Machine-learning estimates, not calculations

compound, symmetry, case, theory, result
monoclinic ZrO2, -, Nb on interstitial sites carrying total charge +5, ML-HSE06, migration barrier 2.2 eV
4H-SiC, -, substitutional O on the C sublattice diffusing with a C vacancy in the -1 charge state, ML-HSE06, migration barrier 3.49 eV
Al2O3, C2/m, "migration of interstitial Co, θ-phase, charge +1", ML-estimated r2SCAN, migration barrier 0.3 eV
TiO2, I41/amd, "Re hopping via vacancies, anatase, on Ti's site, paired with a vacancy of Ti, charge -1", ML-estimated HSE06, diffusion barrier 2.88 eV